Machine-learning estimates, not calculations

alpha-quartz O₂Si (P3₂21, No. 154), Sc incorporated on the Si sublattice paired with Zr incorporated on the Si sublattice by ML-hybrid DFT (HSE06) → pair binding energy (Sc_Si[0] + Zr_Si[0] -> (Sc_Si-Zr_Si)[0], energy cost of separating the pair) 0.32 eV
monoclinic HfO₂, B interstitial migration, 1- charge state by ML-predicted hybrid DFT (HSE06) → migration barrier 1.84 eV
4H-CSi (P6₃mc, No. 186), Al incorporated on the C sublattice paired with Al incorporated on the Si sublattice by ML-hybrid DFT (HSE06) (remark: shallow levels aren't counted) → (+/0) charge transition level above the VBM 0.85 eV
corundum (Al₂O₃), Cl incorporated on the O sublattice paired with a native O interstitial by ML-hybrid DFT (HSE06) → pair binding energy (E_F at the CBM, energy cost of separating the pair) 0.94 eV
Si, substitutional As paired with an interstitial Li atom by ML-predicted hybrid DFT (HSE06) → pair binding energy (neutral pair from neutral constituents, energy cost of separating the pair) 0.04 eV